Estimates, from a fitted model

# ML-estimated band gap [electron-volts]; ML-estimated average atomic volume [Å³]; ML-estimated formation enthalpy [eV/atom]; ML-estimated polycrystalline bulk modulus [gigapascals]; ML-estimated Debye temperature θ_D [K]
Cu1.55Ag0.45ZnSnS4, 1.49 20.6 -0.57 67 290
Ag2Er2SSe5, 1.18 22.9 -1.11 58 200
Ba4BrO8Sb3, 3.14 21.1 -2.38 42 230
Sr0.8Ba0.2Te, 3.32 37.8 -1.98 36 200
Tl1.8Rb0.2Hg3Te4, 0.96 32.1 -0.25 23 110
Mo2O11Rb2Se2, 3.29 16.13 -1.70 34 260
ClN2P, 4.72 17.74 -0.34 16 280
Bi2Li3O6Sc, 2.90 12.71 -2.12 65 330
Sr3CuTe2SeS, 1.53 28.3 -1.63 44 220
I4O12PtSr, 2.31 15.61 -0.74 38 230
cubic BeSe0.48S0.52 (No. 216), 3.88 15.66 -1.08 100 540
orthorhombic In4KLaS8 (No. 70), 2.10 24.2 -1.15 49 240
Cs2SnI4.83Cl1.17, 1.55 41.9 -1.19 10 100
monoclinic AgCs3Nb2Se12 (No. 14), 1.33 31.6 -0.81 17 140
Ru2SnTi, 0.12 15.08 -0.65 220 440
Ba0.8Sr1.2NaCu3S5, 0.77 20.6 -1.19 52 280